ML estimates:

## titanite (calcium titanium silicate) in #15, Al substitutional on Si
ML-HSE results
remark: further charges may be stable
E(+/0) - E_VBM: 0.75 eV

## Cd0.9375Mg0.0625S/In0.5Al0.5As on InAs0.3125P0.6875(110)
ML-HSE06 + SOC results
remark: this method failed a lab check
conduction band offset of In0.5Al0.5As with respect to Cd0.9375Mg0.0625S: 0.38 eV

## SnCaS2 in #14, temperature: 300
ML-r2SCAN+rVV10 results
isotopically pure average lattice thermal conductivity at room temperature (r2SCAN, BTE): 2.48 W/mK

## Fm-3m BaS(100) on P3221 SiO2(10-10)
ML-r2SCAN+rVV10 with HSE06 band edges results
valence band offset of BaS with respect to SiO2: 2.49 eV

## Y6P2SeS3 in #12
ML-r²SCAN results
estimated bandgap: 0.00 eV

## junction between In0.125Ga0.875As0.1875Sb0.8125 and GaAs0.125Sb0.875, (001) orientation, at the in-plane lattice constant of GaSb
ML-HSE06 + SOC results
remark: this method failed a lab check
conduction band offset of GaAs0.125Sb0.875 with respect to In0.125Ga0.875As0.1875Sb0.8125: 0.11 eV

## NpMgYO6 in #163, (10-10) slab, from the bulk band edges
ML-r²SCAN results
IP: 6.19 eV

## a-Hf0.45Ba0.28Al0.27O0.62N0.64
ML-r2SCAN+rVV10 results
remark: a learned potential made the glass
mass per unit volume: 6.74 g cm⁻³

## junction between β-Ga2O3 and β-Al0.25Ga1.75O3, (−201) orientation, at the in-plane lattice constant of β-Al1.5Ga0.5O3
an ML model of a dielectric-dependent hybrid + SOC results
remark: this method failed a lab check
valence band offset of β-Ga2O3 with respect to β-Al0.25Ga1.75O3: 0.03 eV

## NaErF4 (sodium erbium fluoride) in #141, (1 1 2) slab
ML-r²SCAN results
remark: 4f levels left out
IP: 8.94 eV

## SnLaCsSe3 in #11
ML-r²SCAN results
remark: without LO-TO splitting
top zone-centre optical mode: 190 cm-1

## Ir (iridium) in #225, isolated Sn solute atom
ML-r²SCAN results
solution energy relative to the elemental solute: 0.57 eV

## CS2 in Fd-3m, Fe on C's site
ML-r2SCAN with HSE06 band edges results
remark: further charges may be stable
E(+/0) - E_VBM: 0.53 eV

## AuAl/a-SiO2 gate stack
ML-r²SCAN results
remark: a learned potential made the glass
rigid work of separation: 0.65 J/m^2

## Pd6Au3Cu in P4/n, Au and Cu on each other's sites, charge: 0
ML-r²SCAN results
formation energy of a close antisite pair: 0.07 eV

## Sc2Ba3H6O3 in #167, temperature: 300
ML-r²SCAN results
isotopically pure average lattice thermal conductivity at room temperature (r2SCAN, BTE): 3.9 W/mK

## C8H24Cl2N2O in #15
ML-r2SCAN+rVV10 results
E_f: -0.35 eV/atom

## C (carbon) in #194, dilute Mg substitutional
ML-r2SCAN+rVV10 results
solution energy relative to the elemental solute: 5.31 eV

## AuAg2In5Al10S24 in #82
ML-HSE results
high-frequency dielectric constant: 5.08

## monolayer PtS2 on Pt3Sn(111)
ML-r2SCAN+rVV10 with HSE06 band edges results
remark: this method failed a lab check
ΦBn: 1.05 eV

## LiC2O2 in #12, N substitutional on O
ML-r2SCAN with HSE06 band edges results
remark: further charges may be stable
E(+/0) - E_VBM: 0.90 eV

## In2La in #191, pair of In_La and La_In antisite defects, charge: 0
ML-r²SCAN results
formation energy of a close antisite pair: 3.08 eV

## Na23AgC12N24 in #15
ML-r²SCAN results
E_f: -0.51 eV/atom

## junction between In0.25Ga0.75As and Al0.875Ga0.125As, (001) orientation, at the in-plane lattice constant of In0.25Ga0.75As
ML-HSE06 + SOC results
remark: this method failed a lab check
valence band offset of In0.25Ga0.75As with respect to Al0.875Ga0.125As: 0.45 eV